Approximate values from a learned model for materials that may not exist:

With ML-r2SCAN, we obtain for NbFe<sub>3</sub>Pd<sub>2</sub>Pt<sub>12</sub> [C2/m] a reflectance at 650 nm of 67.5 %.